Estimates, from a fitted model

For each compound: ML-estimated fundamental gap [electron volts]; ML-estimated characteristic Debye temperature [kelvin]; ML-estimated modulus of compression [gigapascals]; ML-estimated highest zone-center phonon frequency [cm⁻¹]
K0.29Cs0.71PbI3, 1.9, 102, 11.7, 126
SrCoSe3 (strontium cobalt selenide), 0.69, 206, 45.9, 253
In0.2Ga0.94As0.06P0.8, 1.8, 362, 74, 383
Pt2LiCr0.92Co0.08F6, 1.9, 278, 74, 620
Ca4Nb2O12W, 3.7, 470, 124, 918
Bi4P0.15I0.85Cl3O4, 2.3, 180, 45.8, 594
Cd3S2MoO10, 3.9, 274, 48.1, 1097
Ga2AlP3 (gallium aluminum phosphide), 2.4, 457, 87, 439